Estimates from a network trained on simulations for known or invented materials:

Formula	Functional	Remark	Estimated energy gap including band tails [eV]
glassy SrSiMgON (22.9 at.% Sr, 15.4 at.% Si, 8.4 at.% Mg, 35.7 at.% O and 17.6 at.% N)	ML-r²SCAN	a learned potential made the glass	2.37
amorphous La64Si36 oxynitride with 40% N	ML-HSE	a learned potential made the glass	3.68